Neural-network predictions for possibly hypothetical materials (not calculations)

## amorphous As-Se-Zn (39 at.% Se and 8 at.% Zn, balance As)
ML-r²SCAN+rVV10 results
remark: a learned potential made the glass
Young's modulus: 21.7 GPa

## Cu₃O (0001) (space group P-31m)
ML-r2SCAN results
work function: 5.35 eV

## Be2In5Si2As9 (space group C2), Al on Si's site
an ML model of the study of a defect (r²SCAN, against HSE06's band edges) results
remark: further charges may be stable
defect's formation energy in mid-gap, under the growth that favours it: -0.26 eV

## zinc telluride (110) on top of silver oxide (110)
ML-r²SCAN+rVV10 with HSE06 band edges results
valence offset (film less substrate): 0.48 eV

## Ga₅Hf₄ (space group Amm2)
ML-r2SCAN results
formation energy: -0.53 eV per atom

## amorphous Ge31In21Te48
ML-r²SCAN+rVV10 results
remark: a learned potential made the glass
Young's modulus: 31.2 GPa

## Ca3W on amorphous Al2O3 with 7 O/nm² between them
ML-r2SCAN results
remark: a learned potential made the glass; this method failed a lab check
effective work function: 3.17 eV

## amorphous silicon strontium lanthanum oxide (Si₀.₆₆Sr₀.₂₂La₀.₁₂O₁.₇₂)
ML-r2SCAN results
remark: a learned potential made the glass
formation energy: -3.13 eV/atom

## molybdenum diphosphide (111) on lanthanum oxysulfide (0001)
ML-r²SCAN+rVV10 results
remark: this method failed a lab check
work of separation: 1.11 J/m²

## amorphous tantalum silicon lanthanum oxide (Ta₀.₃₈Si₀.₃₂La₀.₃O₂.₀₄)
an ML model of a learned potential results
density: 5.67 g/cm³

## Fe₅Ga₃Ti₅V₂ (space group P2₁/c)
ML-r2SCAN results
formation energy: -0.25 eV per atom

## cobalt distannide (101)/zinc rhodium oxide (110) Schottky contact
ML-r²SCAN+rVV10 with HSE06 band edges results
remark: this method failed a lab check
electron barrier: 1.55 eV

## amorphous Y₂₁Si₁₈.₆O₄₃.₅N₁₆.₉
an ML model of a learned potential results
density: 4.18 g/cm³

## YMnF7 (space group P21), (001) surface, from the bulk band edges
ML-HSE06 results
ionization energy: 11.72 eV

## Mg2ZnTeO6 (space group R3)
ML-r2SCAN results
predicted band gap: 3.05 eV

## crystalline Ti₃AlN₄ gate on a-ZrO₂, with 4.5 O/nm² at the interface
ML-r2SCAN results
remark: a learned potential made the glass; this method failed a lab check
effective work function: 4.56 eV